# Learned estimates of DFT results

* InP/GaAs0.625P0.0625Sb0.3125 heterojunction (substrate: GaAs(001)): ML-HSE06 + SOC (remark: this method failed a lab check) conduction-band offset (GaAs0.625P0.0625Sb0.3125 minus InP) 0.25 eV